Estimates for ideal, clean interfaces

| Formula | Functional | Remark | Result |
|---|---|---|---|
| Fm-3m CoSi2(111) on I-42d ZnCN2(110) | estimated r2SCAN+rVV10 | this method failed a lab check: work of separation | work of separation per unit area 0.8 J m⁻² |
| interface between Ba(110) and Sr-terminated cubic perovskite-type SrVO3(001) | estimated r2SCAN+rVV10 | this method has passed no lab check, and failed one on pairs that react | interface separation energy 0.8 J m⁻² |
| interface between Al(001) and CrB-type TaB(111) | estimated r2SCAN+rVV10 | this method has passed no lab check, and failed one on pairs that react | interface separation energy 3.5 J m⁻² |
| hexagonal TaB2(10-12) on top of half-Heusler ThNiSn(110) | estimated r2SCAN+rVV10 | this method failed a lab check: work of separation | work of separation per unit area 3.3 J m⁻² |